# Values estimated by a neural network for possibly hypothetical materials

| formula | space group | case | functional | remark | result |
|---|---|---|---|---|---|
| ordered CdSb<sub>0.5</sub>As<sub>0.5</sub> | P2<sub>1</sub>2<sub>1</sub>2<sub>1</sub>, no. 19 | temperature: 300 | ML-r2SCAN+rVV10 | - | lattice contribution to the thermal conductivity at room temperature (directional average, single isotope per element, r2SCAN + BTE) 1.06 W m⁻¹ K⁻¹ |
| SrCo2Ga2 | I4/mmm | - | ML-r²SCAN | - | estimated band gap 0.00 eV |
| SiGe<sub>3</sub> channel with an amorphous Sc<sub>0.8</sub>Ga<sub>0.2</sub>O<sub>1.5</sub> dielectric | - | - | ML-r2SCAN with hybrid band edges | a learned potential made the glass; this method failed a lab check | electron barrier height 2.15 eV |
| Na4CuZnGe2 | P-4m2 | (100) surface | ML-r2SCAN+rVV10 | - | surface energy γ 0.54 J m-2 |
| strontium sulfide (SrS) | Fm-3m, no. 225 | interstitial lithium | ML-HSE | further charges may be stable | trap level E<sub>t</sub> − E<sub>v</sub> (+1/0) 3.44 eV |
| AgCu2PSe4 | I-42m | at 300 K | ML-r²SCAN | - | phonon thermal conductivity of the isotopically pure crystal 0.77 W m⁻¹ K⁻¹ |
| iron scandium tin nitride (FeSc<sub>2</sub>SnN<sub>4</sub>) | I-42m, no. 121 | (102)-oriented surface | ML-r²SCAN | - | valence band maximum below the vacuum level 3.56 eV |
| hafnium molybdenum oxide (HfMo<sub>2</sub>O<sub>8</sub>) | C2/m, no. 12 | substitutional tungsten impurity at the hafnium site | ML-r2SCAN+rVV10 with HSE06 band edges | further charges may be stable | trap level E<sub>t</sub> − E<sub>v</sub> (+1/0) 3.38 eV |